Estimates, from a fitted model

# ML-estimated linear thermal expansion coefficient [10⁻⁶ K⁻¹]; ML-estimated formation enthalpy [eV per atom]
PCrMo2O8 = 4.8 -2.24
Sc2GaN3 = 8.6 -1.56
Zn1.2Cu0.8 = 18.7 -0.13
Sr4InB3O10 = 10.8 -2.95
V2Se2O11 = 15.0 -1.43
monoclinic Ge5F4 (P21/c) = 23.4 -1.37
Ti3Ba3C = 15.3 -0.12
Na0.2Li1.8O = 23.6 -2.00
YbYSc2O6 = 8.1 -3.91
Pt0.13Ir0.87 = 6.7 0.03
Gd3Y5O12 = 8.4 -3.88
Cs3Y2F9 = 25.5 -3.83
ordered Ti0.25Hf0.75O2 = 7.0 -3.65
ordered LiI0.5Br0.5 = 53.1 -1.59
Br2O = 37.3 -0.01
monoclinic CrO3P (P21/m) = 10.3 -2.27
Mg2AsO4ONa = 11.4 -2.44
Sr3N2 (strontium nitride) = 15.6 -0.70
Zr3SnO8 = 6.2 -3.34
K2Ge2O5 (potassium digermanate) = 15.1 -2.06
Tb3CuAl3O2 = 12.2 -1.60
YBa4B3O10 = 11.5 -3.22
TlSiAs5S10 = 20.4 -0.32
Zr2SiSe = 9.6 -1.26